Output of a DFT surrogate (not first-principles results).

[ML-r²SCAN] Ta7W in R-3m, #166: volume-normalised absorption cross-section of a small spherical particle in water over 400–700 nm = 17 μm²/μm³
[ML-r²SCAN] Ti2Ir2Ag in P4/mbm, #127: volume-normalised absorption cross-section of a small spherical particle in water over 400–700 nm = 10 μm²/μm³
[ML-r²SCAN] Zr18In4Cu5Sb6 in P-1: volume-normalised absorption cross-section of a small spherical particle in water over 400–700 nm = 15 μm²/μm³
[ML-r²SCAN] Ag3HfSb4 in R32, #155: volume-normalised absorption cross-section of a small spherical particle in water over 400–700 nm = 13 μm²/μm³
[ML-r²SCAN+rVV10] La4SbTe2S in P2/m, #10: volume-normalised absorption cross-section of a small spherical particle in water over 400–700 nm = 13 μm²/μm³
[ML-r²SCAN] Sc4PdPt in I422: volume-normalised absorption cross-section of a small spherical particle in water over 400–700 nm = 22 μm²/μm³
[ML-r²SCAN] ZrSi11 in I4_1/amd, #141: volume-normalised absorption cross-section of a small spherical particle in water over 400–700 nm = 10 μm²/μm³
[ML-r²SCAN] HfPd5Ag6 in C2/m, #12: volume-normalised absorption cross-section of a small spherical particle in water over 400–700 nm = 16 μm²/μm³
[ML-r²SCAN] Sc6P2OSe3 in C2/m, #12: volume-normalised absorption cross-section of a small spherical particle in water over 400–700 nm = 15 μm²/μm³
[ML-r²SCAN] TiCo5Mo6 in Immm: volume-normalised absorption cross-section of a small spherical particle in water over 400–700 nm = 8.5 μm²/μm³
[ML-r²SCAN] InNiTe2 in R-3m, #166: volume-normalised absorption cross-section of a small spherical particle in water over 400–700 nm = 17 μm²/μm³
[ML-r²SCAN] Sr2In7Sn in P-4m2, #115: volume-normalised absorption cross-section of a small spherical particle in water over 400–700 nm = 11 μm²/μm³
[ML-r²SCAN] Ca2Ru5Sc4 in Fmmm, #69: volume-normalised absorption cross-section of a small spherical particle in water over 400–700 nm = 16 μm²/μm³
[ML-r²SCAN] AgCuSn2Te4 in Fmm2: volume-normalised absorption cross-section of a small spherical particle in water over 400–700 nm = 11 μm²/μm³
[ML-r²SCAN] Mg3ZrNiTe3W2 in P23: volume-normalised absorption cross-section of a small spherical particle in water over 400–700 nm = 11 μm²/μm³
[ML-r²SCAN] ZrMoSb4 in Cm, #8: volume-normalised absorption cross-section of a small spherical particle in water over 400–700 nm = 7.5 μm²/μm³